Compound & Space group & Method & High-frequency dielectric constant ε_∞ \\
\hline
MnInF4 & P-1, no. 2 & ML-HSE & 2.90 \\